Rough figures, taken from calculations and perturbed at random

- hafnia (Pca2_1), substitutional Mg impurity at the Hf site neighboring an O vacancy (Mg_Hf–V_O): approximate HSE06 E_CBM - E(−2/−1) 1.4 eV
- hexagonal La2O3 (P-3m1), N on O's site next to Sr on La's site: approximate HSE06 (remark: the host may rearrange around N_O–Sr_La(+1)) E_CBM - E(−1/+1) 3.2 eV
- silicon, substitutional Se dopant neighboring a vacancy (Se_Si–V_Si): approximate HSE06 E_CBM - E(−1/0) 0.51 eV
- α-quartz SiO2 (P3221), P on Si's site next to P on Si's site: approximate HSE06 (remark: the host may rearrange around P_Si–P_Si(0)) E_CBM - E(0/+2) 3.47 eV